# Values estimated by a neural network

Crystal	Symmetry	System	Theory	Remark	Result
Dy/AlN(10-10) stack	-	-	ML-r²SCAN with HSE06 band edges	this method failed a lab check; 4f levels left out	electron Schottky barrier 2.27 eV
orthorhombic W2VIn	No. 63	-	ML-r²SCAN	-	estimated band gap Eg 0.00 eV
film of monoclinic Ta2Te3(20-1) on zinc-blende ZnTe(110)	-	-	ML-r²SCAN+rVV10 with HSE06 band edges	this method failed a lab check	electron Schottky barrier 1.42 eV
tetragonal Al4Cr8Si6Ni3	No. 123	-	ML-r²SCAN	-	ħω_p 1.89 eV
triclinic C20H14ClNO3	No. 2	-	ML-r²SCAN+rVV10	-	hole effective mass mp* 9.4 m0
Ta2Si/ZnO(0001) stack	-	-	ML-r²SCAN	-	interfacial energy -1.11 J m-2
tetragonal Cu2YLaTe4	No. 82	yttrium vacancy defect, under the most favorable growth conditions for the defect	ML-r²SCAN+rVV10 with HSE06 band edges	further charges may be stable	ΔHf (EF = E_VBM + Eg/2) 0.95 eV
tetragonal HgZnTe2	No. 115	(210)-oriented surface	ML-r²SCAN	-	surface energy per unit area 0.25 J m-2
orthorhombic rubidium triborate	No. 29	-	ML-r²SCAN	-	isotropic average of the lattice thermal conductivity tensor at room temperature without isotopic disorder (phonon Boltzmann equation, r2SCAN meta-GGA) 2.26 W/m-K
rhombohedral GaAl3O6	No. 148	substitutional silicon on the aluminum site, under the most favorable growth conditions for the defect	ML-r²SCAN with HSE06 band edges	further charges may be stable	ΔHf (EF = E_VBM + Eg/2) 0.72 eV
orthorhombic MgRhB4	No. 65	-	ML-r²SCAN	-	ħω_p 3.71 eV
orthorhombic KBa5Hf5NbO18	No. 47	-	ML-r²SCAN	-	static dielectric constant 62.0
cubic Zr3Ni3Bi4	No. 220	-	ML-r²SCAN	without LO-TO splitting	highest-frequency Γ mode without LO–TO splitting 231 1/cm
orthorhombic Ba2PdF6	No. 64	-	ML-r²SCAN	without LO-TO splitting	highest-frequency Γ mode without LO–TO splitting 528 1/cm
Se69Al27S4 glass	-	-	ML-r²SCAN+rVV10	a learned potential made the glass	ρ 3.87 g/cm3
Y12Ta3SbO28	C2/m	-	ML-r²SCAN	-	modulus of rigidity (G) 82 GPa